These calculated values have been blurred a little, so none is exact

approximate HSE06 gives an extra, interstitial copper atom beside magnesium substituting for hafnium in monoclinic HfO2 a fixed-charge binding energy (q = -3) of 0.08 eV.